- Ac₂Tl₃SbTe₆ (C2/m, monoclinic): ML-r²SCAN + SOC r2SCAN band gap with spin-orbit coupling 0.8 eV
- Mo₃AlSr₆O₁₄ (R3, rhombohedral): ML-r²SCAN+U and HSE06 wavenumber of the most intense infrared band 509 cm-1
- C2H5N4O3PCa (P21/c): ML-r²SCAN+rVV10 D_calc 2.0 g/cm3
- Sn₄PtIr₃Cu₂ (P-4m2, tetragonal): ML-r2SCAN R at λ = 450 nm 47 %
- Al₂SiO₅ (P-1, triclinic): ML-r2SCAN energy offset of the second conduction band from the first 1.7 eV
- Pd₃Ru₂Sb₅ (Pmn2₁, orthorhombic): ML-r²SCAN+rVV10 imaginary part of the interband dielectric function at 2 eV 21
- MoO₂F₅ (Immm, orthorhombic): ML-r²SCAN+rVV10 density of states at the Fermi energy 0.26 per eV per atom
- WBe3 (P-3m1): ML-r2SCAN free-carrier plasma energy without interband screening 4.1 eV
- K2YbIO6 (Fm-3m): ML-r²SCAN shifted to the HSE06 gap energy at which direct absorption first reaches 1 per micrometre 4.1 eV
- WRh6Pt5 (Immm): ML-r2SCAN N(EF) with SOC 1.1 per eV per atom
- TiSrO₃(110) slab (C222₁, orthorhombic), from the bulk band edges: ML-r²SCAN+U electron affinity (EA) 3.1 eV
- ordered CdGeAs₁.₅P₀.₅ (C2, monoclinic), Mn_Ge: ML-HSE06 (remark: further charges may be stable) charge-state transition level (+1/0) under the CBM 0.7 eV
- LuLiO₂ (C2/m, monoclinic), temperature: 300 K: ML-r²SCAN+U CV per unit volume 2.7 MJ/(m³ K)
- CdZnGe₃O₈ (I2₁3, cubic): ML-r²SCAN+U predicted hydrostatic deformation potential of the gap (dE_g/dlnV) -5.2 eV
- amorphous As–B–C–N (9 at.% As, 11 at.% B, 50 at.% C and 30 at.% N, ρ = 2.898 g/cm³): ML-r²SCAN+rVV10 (remark: a learned potential made the glass; the potential biases the coordination) ⟨CN⟩ 3
- Ru₂Y₃Si₃ (Cmcm, orthorhombic): ML-r2SCAN small-sphere absorption in water over the 400–700 nm range 14 μm²/μm³
- Cu₃Zn₂Ca₂ (C2/m, monoclinic): ML-r²SCAN+rVV10 bandgap calculated with spin–orbit coupling (SOC) 0.0 eV
- TiP₂O₆F₂ (P-3, trigonal), temperature: 300 K: ML-r²SCAN+rVV10 median heat-carrier MFP 16 nm
- zinc oxide (0001)B on an actinium dihydride (111) substrate: ML-r²SCAN+rVV10 minimum distance across the interface d_min 1.9 Å
- Al₃YN₄ (P-43m, cubic): ML-r2SCAN net magnetic moment μ 0.00 μB/atom
- Ga₃AlRu₂Zr₃ (P-62m, hexagonal): ML-r2SCAN (remark: probably metallic, and in good metals electrons carry most of the heat) glass limit of κ_lat 1.0 W/m·K
- CoIn₂Ba₂Te₂O₁₂ (R-3, rhombohedral): ML-r²SCAN+U maximum sphere-projected spin moment 2.6 μB
- Sr3Ga (P63/m): ML-r2SCAN CIELAB lightness L* 80
- BaRu3Ga2 (P6/mmm): ML-r2SCAN average interband ε₂ between 800 and 2500 nm 42